# Estimates from a network trained on simulations

We ran ML-r2SCAN+rVV10 on trigonal TiSe2(0001) on tetragonal KrF2(101) (remark: this method failed a lab check) and found that its interface separation energy is 0.20 J/m^2.